Predictions of a model fitted to DFT (not calculations):

Task: estimate the ML-r²SCAN result for monoclinic rhodium vanadium sulfide (RhV2S4) in C2/m, monoclinic.
Answer: product of electrical resistivity ρ and carrier mean free path λ 50.0 ×10⁻¹⁶ Ω m²

Task: estimate the ML-r²SCAN result for KCa4As2Br3 in R-3m.
Answer: magnetic moment per atom 0.000 μB/atom

Q: What does ML-r²SCAN give for Dy2Ru2Cu2C in Pm?
A: The width of the energy range where the principal components of Re ε differ in sign is 0.000 eV.

Task: estimate the ML-r²SCAN result for tetragonal In2Pd2RhNiZr2 in P-4m2, tetragonal.
Answer: mean imaginary part of the interband dielectric function from 800 to 2500 nm 28.6

Q: What does ML-r²SCAN give for BaCaRhF7 in P2/c?
A: The predicted smallest direct gap is 2.53 eV.

Task: estimate the ML-r²SCAN result for trigonal cobalt tantalum oxide (Co7Ta3O18) in P312, trigonal.
Answer: magnetic moment per atom 0.000 μB/atom

Q: What does ML-r²SCAN give for rhombohedral As2MgTiO6 in R3, rhombohedral?
A: The predicted hydrostatic deformation potential of the lowest direct gap (dE/d ln V) is 0.19 eV.

Q: What does ML-r²SCAN + spin-orbit coupling give for RbS2AtO8 in C2/m?
A: The spin-splitting energy ΔE (VB) is 0.00 meV.

Q: What does ML-r²SCAN give for OPd2Ir in P4/mmm?
A: The imaginary dielectric function ε2 (interband only) at 1 eV is 36.8.

Task: estimate the ML-r²SCAN result for Mg2Ga4O2S5Cl2 in P-3m1.
Answer: predicted smallest direct gap 2.30 eV

Task: estimate the ML-r²SCAN+rVV10 result for orthorhombic thallium copper zirconium selenide (TlCuZrSe3) in Cmcm, orthorhombic (at 300 K).
Answer: lattice thermal conductivity of a polycrystal with 100 nm grains 0.98 W/mK

Q: What does ML-r²SCAN+rVV10 give for rhombohedral La6Ca2BaBrN5 in R3m, rhombohedral?
A: The real dielectric function ε1(633 nm) is 0.5.